Crystal; Space group; System; Functional; Remark; Result
ScZrCS; P6₃mc; (10-10)-oriented surface; ML-RPBE; -; RPBE ΔE_ads(*H) -0.5 eV
a-Nb₀.₉In₀.₁O₂.₄ deposited on single-layer MoS₂; -; -; ML-r2SCAN with hybrid band edges; "a learned potential made the glass; this method failed a lab check"; ΔE_c (Nb₀.₉In₀.₁O₂.₄ relative to MoS₂) 0.4 eV
Ag₂Cr₂SnS₆ (silver chromium tin sulfide); C2/m; -; ML-r2SCAN; -; hole effective mass 1.5 mₑ
CsK₂TlPCl₇; P2/m; -; ML-r2SCAN+rVV10; -; effective mass of electrons 0.9 mₑ
Ta₂Al₉Sn intermetallic; P4/mmm; -; ML-r2SCAN; -; plasma frequency ω_p 4.3 eV
MgNb₂O₆(100) grown on Y₆WO₁₂(10-11); -; -; ML-r2SCAN+rVV10 with HSE06 band edges; -; valence band discontinuity ΔE_v (positive if higher in MgNb₂O₆) -0.6 eV
C2/m TaSb2(10-1) on Pnma Sb2S3(100); -; -; ML-r2SCAN+rVV10 with HSE06 band edges; this method failed a lab check; Schottky barrier height for electrons 0.7 eV
Zr₂Co₃Sn₂ intermetallic; R3m; (0001)-oriented surface; ML-r2SCAN; -; surface energy per unit area 1.7 J/m²